Calculated results with some random noise added

Task: estimate the approximate HSE06 result for a pair made of the oxygen vacancy and zinc incorporated on the tin sublattice (V_O–Zn_Sn) in tetragonal rutile tin dioxide.
Answer: transition level above valence band (+1/0) 0.65 eV

Q: What does approximate HSE06 give for a pair made of titanium incorporated on the hafnium sublattice and lutetium incorporated on the hafnium sublattice (Ti_Hf–Lu_Hf) in monoclinic hafnium oxide (space group P21/c)?
A: The binding energy (positive if they attract) (Lu_Hf(0) + Ti_Hf(0) → Lu_Hf–Ti_Hf(0)) is 0 eV.

Q: What does approximate HSE06 give for the oxygen vacancy (V_O) in ceria (CeO2) (space group Fm-3m) (remark: a lower state of v_O(+1) may be missing)?
A: The transition level above valence band (+2/+1) is 3.1 eV.

Q: What does approximate r2SCAN give for diffusion of interstitial zinc in carbon (space group Fd-3m) (diamond-cubic, charge state +2)?
A: The migration barrier (in all three dimensions) is 0.52 eV.